Machine-learning estimates, not calculations

When a film of hexagonal C(0001) on Nb3Ge(111) is calculated with estimated r2SCAN+rVV10, the interfacial work of separation is 0.94 J/m2.

We ran estimated r2SCAN+rVV10 on a film of CoSi(100) on Ba2Nb5O9(001) and found that its interfacial work of separation is 1.86 J/m2.